# Predictions of a model fitted to DFT for known or invented materials (not calculations)

We ran ML-GGA-PBEsol on MnTiSc (P4/nmm, no. 129) and found that its lead of parallel spins over the best other order is 0 meV per magnetic atom.
When Zn2PtO4 (Cm, no. 8) is calculated with ML-r²SCAN, the mean sound speed is 2.85 km/s.
When BaSrGe2S6 (P21/m, no. 11) is calculated with ML-r²SCAN, the r2SCAN gap without the coupling is 2.52 eV.
When SiBi2Po4 (R-3m, no. 166) is calculated with ML-r²SCAN+rVV10, the formation energy with spin-orbit coupling is 0.06 eV/atom.
We ran ML-r²SCAN on LiPd2Ag3 (P4/mmm) and found that its reflectance (450 nm) is 51.4 %.
When SmTaGe (P4/nmm, no. 129) is calculated with ML-r²SCAN, the mean sound speed is 2.63 km/s.
When inverse spinel nickel gallium oxide (Imma, no. 74) is calculated with ML-r²SCAN+U, the distance to the next conduction band of its spin is 1.43 eV.
When ScNb3S6 (P6322, no. 182) is calculated with ML-r²SCAN, the distance to the next conduction band is 0.10 eV.